None of the values below was calculated or measured; each is a machine-learned estimate of what the named method would yield. Some random noise has been added.

Next is a single manganese atom replacing Mo directly beside germanium substituting for Mo in ML MoSe₂, where ML-predicted HSE06 hybrid DFT puts the binding energy (separated minus paired, all defects neutral) at 1.1 eV.
Next is scandium at an interstitial site at the interface between ZrVSi (relaxed from COD 9008332) and SiGe(100) (remark: an idealized interface), where ML-predicted r2SCAN meta-GGA puts the interfacial segregation energy at about -1.18 eV.
Entry for gallium substituting for Si placed at the Ca-on-Si(111) interface (remark: an idealized interface): ML-predicted r2SCAN meta-GGA interfacial segregation energy (energy at the preferred interface site, taking the semiconductor interior as zero) = -0.8 eV.
We consider the (Ti_i–Co_i) defect complex in germanium, for which the ML-predicted HSE06 hybrid DFT pairing energy (neutral pair from neutral constituents, > 0 is attractive) is 1.4 eV.
The table lists the ML-predicted r2SCAN meta-GGA solute segregation energy (energy with the dopant at its preferred interface site less that with it in the semiconductor) for an extra aluminum atom between lattice sites where Sc₅Si₃ meets Si(111) (remark: an idealized interface) as -1.8 eV.
With ML-predicted HSE06 hybrid DFT, the binding energy (positive if they attract) (between neutral defects) for a Na–Ag defect pair (Na(Si)–Ag(i)) in zinc-blende Si0.5Ge0.5 (an ordered alloy) is 3.1 eV.
The ML-predicted HSE06 hybrid DFT result for the binding energy E_b (positive = bound) for neutral pair from neutral constituents of the Mn(Al)–P(Al) center in rhombohedral LaAlO3 (R-3c) is 1.2 eV.
Note that the ML-predicted HSE06 hybrid DFT pairing energy (neutral defects, positive means attraction) for C on Ge's site next to interstitial Cu in zinc-blende SiGe (F-43m, an ordered alloy) is 0.04 eV.
The predicted interstitial trapping energy for the complex formed when an extra titanium atom between lattice sites joins the vacancy-dopant cluster AsV in germanium (remark: all defects neutral), using ML-predicted HSE06 hybrid DFT, is 3.45 eV.
The ML-predicted r2SCAN meta-GGA prediction for the best-site segregation energy (interface minus semiconductor interior) of a substitutional gallium atom at the junction of BaSi₆ and Si(100) (remark: an idealized interface) is about -0.5 eV.
This section concerns an overlayer of Cr(110) on La₂O₃(0001) with boron at 3.7 atoms per nm² at the buried interface (remark: this method failed a lab check: a work of adhesion's change between two substrates), whose relaxed interfacial work of separation in ML-predicted r²SCAN+rVV10 is 1.9 J/m².
Using ML-predicted r2SCAN meta-GGA, we find that the relaxed separation energy per unit area for the Pd(001)/β-silicon nitride-type Si₃N₄(0001) interface after the addition of 2.7 atoms of carbon per square nanometre (remark: not checked against measurements) is about 1.5 J/m².
We consider Ag(111)/MoSi₂(001) with a sheet density of 9.8e14 phosphorus atoms per cm² between film and substrate (remark: this method has passed no lab check, and failed one on pairs that react), for which the ML-predicted r²SCAN+rVV10 relaxed work of separation (impurity left on the energetically preferred surface) is 1.23 J/m².
Checked the ML-predicted HSE06 hybrid DFT pair binding energy (neutral defects, energy cost of separating the pair) for interstitial Ni next to interstitial O in zinc-blende ZnSe (F-43m) and got about 2.2 eV.
The segregation energy for an interstitial nickel atom at the plane of contact between Rh₂Ge and Ge(111) (remark: an idealized interface), according to ML-predicted r2SCAN meta-GGA, is -1.3 eV.
Here the work of separation (relaxed separated slabs minus the joined interface, per unit area, with the impurity on its preferred side) for the La(001)/B-terminated TiB₂(0001) interface with 1.14 ML of aluminum (remark: not checked against measurements) is given by ML-predicted r2SCAN meta-GGA as 3.26 J/m².
